# Approximate values from a learned model for possibly hypothetical materials

BaAsSe3 homobilayer
functional: ML-r²SCAN+rVV10
remark: this method failed a lab check
work of separation: 0.283 J/m²

bilayer Nb2CS2
functional: ML-r²SCAN+rVV10
remark: this method failed a lab check
work of separation: 0.384 J/m²

bilayer ScCl3
functional: ML-r²SCAN+rVV10
remark: this method failed a lab check
work of separation: 0.162 J/m²

VTe2Br2 homobilayer
functional: ML-r²SCAN+rVV10
remark: this method failed a lab check
work of separation: 0.240 J/m²

bilayer PtC4N2F8O4
functional: ML-r²SCAN+rVV10
remark: this method failed a lab check
work of separation: 0.177 J/m²

IrAg2Cl6 homobilayer
functional: ML-r²SCAN+rVV10
remark: this method failed a lab check
work of separation: 0.268 J/m²

Ta2AgS4 homobilayer
functional: ML-r²SCAN+rVV10
remark: this method failed a lab check
work of separation: 0.404 J/m²

bilayer TeP2Se6
functional: ML-r²SCAN+rVV10
remark: this method failed a lab check
work of separation: 0.262 J/m²

Nb2PdS6 homobilayer
functional: ML-r²SCAN+rVV10
remark: this method failed a lab check
work of separation: 0.350 J/m²

PdS2 homobilayer
functional: ML-r²SCAN+rVV10
remark: this method failed a lab check
work of separation: 0.400 J/m²

NbZn2Te2 homobilayer
functional: ML-r²SCAN+rVV10
remark: this method failed a lab check
work of separation: 0.341 J/m²

bilayer TaSe2 (group 160)
functional: ML-r²SCAN+rVV10
remark: this method failed a lab check
work of separation: 0.359 J/m²

Sr2CoO2Cl2 homobilayer
functional: ML-r²SCAN+rVV10
remark: this method failed a lab check
work of separation: 0.367 J/m²

bilayer CNH3F3
functional: ML-r²SCAN+rVV10
remark: this method failed a lab check
work of separation: 0.310 J/m²

Na2CoS2O6(H2O)2 homobilayer
functional: ML-r²SCAN+rVV10
remark: this method failed a lab check
work of separation: 0.443 J/m²

SrBr2 homobilayer
functional: ML-r²SCAN+rVV10
remark: this method failed a lab check
work of separation: 0.219 J/m²

PbO homobilayer
functional: ML-r²SCAN+rVV10
remark: this method failed a lab check
work of separation: 0.352 J/m²

bilayer CoSe
functional: ML-r²SCAN+rVV10
remark: this method failed a lab check
work of separation: 0.380 J/m²

bilayer SnP2Te4
functional: ML-r²SCAN+rVV10
remark: this method failed a lab check
work of separation: 0.326 J/m²

Nb3Br8 homobilayer
functional: ML-r²SCAN+rVV10
remark: this method failed a lab check
work of separation: 0.235 J/m²

AgSe homobilayer
functional: ML-r²SCAN+rVV10
remark: this method failed a lab check
work of separation: 0.383 J/m²

TaMn2Te3 homobilayer
functional: ML-r²SCAN+rVV10
remark: this method failed a lab check
work of separation: 0.333 J/m²

bilayer Ta2PtO6
functional: ML-r²SCAN+rVV10
remark: this method failed a lab check
work of separation: 0.457 J/m²

bilayer MgI(OH)
functional: ML-r²SCAN+rVV10
remark: this method failed a lab check
work of separation: 0.305 J/m²